Machine-learning estimates, not calculations

When P_O bound to a nearest-neighbour O vacancy in charge state +1 in β-Ga2O3 is calculated with ML-predicted r2SCAN, the migration enthalpy is 2.5 eV.